{"compound": "CsBa₄Ge₅ (221)", "space_group": "Cmcm, No. 63", "method": "ML-r2SCAN+rVV10", "electron work function [eV]": 2.24}
{"compound": "amorphous Si42Al34Y15Ta9 oxynitride with 20% N", "method": "ML-DFT-r2SCAN", "remark": "a learned potential made the glass", "formation energy [eV atom⁻¹]": -2.70}
{"compound": "amorphous Zr59N41 oxide", "method": "ML-r2SCAN+rVV10", "remark": "a learned potential made the glass", "formation energy [eV atom⁻¹]": -2.81}
{"compound": "VZn₂Co₂Ni", "space_group": "Pm3̄m, No. 221", "method": "ML-r2SCAN, quasi-harmonic to first order", "average linear CTE at 300 K (r2SCAN) [×10⁻⁶ K⁻¹]": 11.7}
{"compound": "Sr₃B₆O₁₁F₂", "space_group": "P2₁, No. 4", "system": "Srᵢ defect", "method": "ML-DFT-HSE06", "remark": "further charges may be stable", "transition level ε(+1/0) measured from the VBM [eV]": 6.45}
{"compound": "amorphous Y54Mg33Si13 oxide", "method": "an ML model of a learned potential", "mass density ρm [g cm⁻³]": 4.29}
{"compound": "NiSi₂(111)/single-layer WSSe (Se side down)", "method": "ML-r2SCAN+rVV10", "ideal work of separation (unrelaxed) [J m⁻²]": 0.36}
{"compound": "Ni(001)/SnO₂(101) (rutile type) stack", "method": "ML-r2SCAN+rVV10 with HSE06 band edges", "Ec − EF at the interface [eV]": 0.01}
{"compound": "K₂ZrW₃O₁₂", "space_group": "R3̄m, No. 166", "method": "ML-DFT-r2SCAN", "effective mass of a hole (m*h) [mₑ]": 2.70}
{"compound": "InCrTa2O8", "space_group": "C2/c", "method": "ML-r2SCAN+U and HSE06", "optical permittivity ε_opt": 4.62}
{"compound": "Ca₆Al₈Zn₆In₃Ir (101)", "space_group": "C2, No. 5", "method": "ML-DFT-r2SCAN", "electron work function [eV]": 3.67}
{"compound": "RuAl₂ (101)", "space_group": "Pnnm, No. 58", "method": "ML-r2SCAN+rVV10", "electron work function [eV]": 4.59}